# Surrogate-model predictions for materials that may not exist (not simulated directly)

- trigonal FrRb3Cr8Fe4O32 in P-3, T = 300 K: ML-r2SCAN+U percentage of κ_lat carried by phonon coherences 35.5
- tetragonal Zr5Ti10Ni12Ag3 in P4/mmm: ML-r2SCAN meta-GGA C11 219 GPa